Formula	Space group	Functional	Distance to the next conduction band [eV]
Ag6Se2S4O21	Pbcn	ML-r2SCAN	0.31